Machine-learning estimates, not calculations

At the ML-r2SCAN+rVV10 level, the orthorhombic Y₃Ge₅(001)/cubic HfRu(110) interface shows a work of interfacial separation of 2.9 J/m^2.
According to ML-r2SCAN+rVV10, I41md TaAs(101) on P63/mmc Zn(0001) has a work of interfacial separation of 1.7 J/m^2.
At the ML-r2SCAN+rVV10 level, the B2 ErMg(110)/cubic Cu₃TaS₄(100) interface (remark: this method failed a lab check: work of separation) shows a work of interfacial separation of 2 J/m^2.
At the ML-r2SCAN+rVV10 level, the bcc Mo(110)/C15 LuIr₂(100) interface shows a work of interfacial separation of 4.7 J/m^2.
According to ML-r2SCAN+rVV10, the cubic InP(110)/orthorhombic Sr₃Sn₂O₇(100) interface has a work of interfacial separation of 0.6 J/m^2.
According to ML-r2SCAN+rVV10, the face-centered cubic Ag(111)/tetragonal InGaAs₂(100) [zincblende (110)] interface (remark: this method failed a lab check: work of separation) has a work of interfacial separation of 1.2 J/m^2.
At the ML-r2SCAN+rVV10 level, the bcc Cs(110)/cubic Fe(110) interface shows a work of interfacial separation of 0.9 J/m^2.
According to ML-r2SCAN+rVV10, the cubic LaTe(100)/cubic CaS(100) interface (remark: this method failed a lab check: work of separation) has a work of interfacial separation of 0.4 J/m^2.
According to ML-r2SCAN+rVV10, the orthorhombic Pd₃B(001)/hexagonal Nb₂AlC(0001) interface has a work of interfacial separation of 4.4 J/m^2.
At the ML-r2SCAN+rVV10 level, the hexagonal TaB₂(0001)/cubic Laves phase YPt₂(110) interface shows a work of interfacial separation of 4.5 J/m^2.
According to ML-r2SCAN+rVV10, the hexagonal Pt₂B(0001)/bcc K(110) interface has a work of interfacial separation of 1.6 J/m^2.
At the ML-r2SCAN+rVV10 level, the tetragonal Pd₄S(100)/orthorhombic BaSiN₂(010) interface (remark: this method failed a lab check: work of separation) shows a work of interfacial separation of 0.9 J/m^2.